Machine-learning estimates, not calculations

Task: estimate the ML-HSE06 result for O at a Te site paired with Si replacing a Zn atom in zinc-blende ZnTe.
Answer: binding energy, neutral complex from neutral partners 0.81 eV

Task: estimate the ML-HSE06 result for the Ga-on-B substitution as a nearest neighbour of the Ga-on-B substitution in h-BN (P63/mmc) (remark: shallow levels aren't counted).
Answer: +1/0 ionization level above the VBM 0.2 eV

Q: What does surrogate HSE06 give for the Y_Hf-N_i complex in HfZrO4 (Pc) (an ordered alloy) (remark: shallow levels aren't counted)?
A: The ε(+2/+1) − E_V is 1.35 eV.

Q: What does ML-HSE06 give for the 1NN complex of the W_Zr substitutional defect with one Nb atom in place of a host Zr atom in monoclinic ZrO2 (remark: shallow levels aren't counted)?
A: The +3/+2 thermodynamic level below the CBM is 2.36 eV.

Q: What does surrogate HSE06 give for a single Si atom replacing Ge with an interstitial Fe atom as its nearest neighbour in quartz-type GeO2?
A: The charge-conserving binding energy for Si_Ge(0) + Fe_i(+1) → Si_Ge–Fe_i(+1) is -0.04 eV.

Task: estimate the surrogate r2SCAN result for the -3 state of La substituting Y and migrating via a Y vacancy in YOF (rhombohedral).
Answer: rate-limiting migration barrier 3.11 eV

Q: What does ML-HSE06 give for Ge on Ga's site next to interstitial Be in wurtzite GaN (remark: shallow levels aren't counted)?
A: The thermodynamic charge transition level (+3/+1) from the valence band is 2.68 eV.

Q: What does ML-predicted HSE06 give for a Ga_O substitution next to a Li atom occupying a Si site in low quartz (SiO2)?
A: The pair binding energy (Ga_O(+2) + Li_Si(+1) → Ga_O–Li_Si(+3)) is 8.89 eV.

Task: estimate the surrogate HSE06 result for interstitial Na and the O-on-As substitution on neighbouring sites in zinc-blende BAs.
Answer: complex binding energy for total charge 0 1.37 eV

Task: estimate the estimated HSE06 result for the 1NN complex of substitutional Bi on the Ge site with a single Na interstitial in SiGe, ordered as zinc blende (the real alloy is random).
Answer: binding energy of the complex formed via Bi_Ge(+1) + Na_i(+1) → Bi_Ge–Na_i(+2) -0.26 eV

Q: What does estimated r2SCAN give for Ti interstitial, q = +2 in diamond?
A: The migration barrier is 2.38 eV.

Task: estimate the surrogate HSE06 result for a defect pair of substitutional vanadium and substitutional Al in alpha-germanium.
Answer: complex binding energy (Al_Ge[−] + vanadium_Ge[+] → (Al_Ge–vanadium_Ge)[0], positive means attraction) 0.47 eV

Q: What does ML-HSE06 give for the S interstitial in charge state 0 in LiTaO3 (rhombohedral)?
A: The rate-limiting migration barrier is 0.78 eV.

Q: What does ML-predicted HSE06 give for As in place of one In atom next to Ge substituting for In in In0.5Ga0.5As, with In and Ga in alternate (001) planes (the real alloy is mostly random) (remark: shallow levels aren't counted)?
A: The ε(+3/+2) − E_V is 0.04 eV.

Task: estimate the surrogate HSE06 result for a Br_O substitution next to lithium in place of one zinc atom in crystalline InGaZnO4, with Ga and Zn ordered in rows.
Answer: stabilization energy of the pair in Br_O(+1) + Li_Zn(0) → Br_O–Li_Zn(+1) 0.95 eV

Task: estimate the surrogate HSE06 result for Hf at a site normally held by Ga and La at a site normally held by Ga side by side in β-Ga2O3.
Answer: complex binding energy, Hf_Ga(+1) + La_Ga(+1) → Hf_Ga–La_Ga(+2) -0.13 eV

Q: What does surrogate HSE06 give for Cd in place of one Sn atom next to the O vacancy in alpha-SnO (P4/nmm)?
A: The binding energy for all-neutral constituents is 0.92 eV.

Task: estimate the estimated HSE06 result for S occupying one C site in the first coordination shell of an extra H atom between lattice sites in zinc-blende SiC.
Answer: binding energy of the neutral pair 2.41 eV

Task: estimate the ML-HSE06 result for a complex of As replacing a Hf atom and Ta on the Hf site in monoclinic HfO2.
Answer: equilibrium binding energy at the host's own trapped hole's level 0.03 eV

Task: estimate the ML-estimated HSE06 result for the nearest-neighbour pair of C occupying one O site and C on the O sublattice in wurtzite ZnO (remark: shallow levels aren't counted).
Answer: ε(+3/+2) measured down from the conduction band edge 1.57 eV

Q: What does ML-estimated DFT-HSE06 give for vanadium in an interstitial position paired with fluorine replacing arsenic in GaAs (remark: shallow levels aren't counted)?
A: The transition level above valence band (+3/+2) is 0.17 eV.

Task: estimate the ML-estimated HSE06 result for the Y_Ca-V_F complex in alpha-CaF2 (remark: shallow levels aren't counted).
Answer: charge transition level (+2/+1) below the conduction band minimum 2.72 eV

Task: estimate the surrogate r2SCAN result for migration of interstitial Zr in InP (F-43m) (zinc-blende, charge 0).
Answer: activation energy for migration 1.28 eV

Task: estimate the surrogate HSE06 result for a nearest-neighbor pair of interstitial N and N replacing an O atom in rutile SnO2 (P42/mnm).
Answer: binding energy (positive if they attract) (N_O(0) + N_i(+2) → N_O–N_i(+2)) 1.82 eV